Surrogate-model predictions

estimated HSE06 predicts that Na on Hf's site next to Sn on Hf's site in monoclinic HfO2 (P21/c) (remark: shallow levels aren't counted) has a location of ε(-1/-3) above the valence band edge of 1.73 eV.